According to ML-r2SCAN meta-GGA, Cu₂La₃P₃ [Cmcm, orthorhombic] has an ε″ (interband, 1 eV) of 9.8.

At the ML-r2SCAN meta-GGA level, AlGaIrFe [Pmmm, orthorhombic] shows an ε″ (interband, 1 eV) of 29.1.

According to ML-r2SCAN meta-GGA, GaPtAg [P6₃/mmc, hexagonal] has an ε″ (interband, 1 eV) of 21.4.

At the ML-r2SCAN meta-GGA level, Ir₂SmSi₂ [I4/mmm, tetragonal] shows an ε″ (interband, 1 eV) of 24.2.

At the ML-r2SCAN meta-GGA level, Tl₂Sc [P6₃/mmc, hexagonal] shows an ε″ (interband, 1 eV) of 46.9.

According to ML-r2SCAN meta-GGA, Ti3MnPt2Ga3 [P-62m] has an ε″ (interband, 1 eV) of 27.6.

At the ML-r2SCAN meta-GGA level, WCrB [Pnma] shows an ε″ (interband, 1 eV) of 43.1.

At the ML-r2SCAN meta-GGA level, AgSn₂Zn [I4/mmm, tetragonal] shows an ε″ (interband, 1 eV) of 53.1.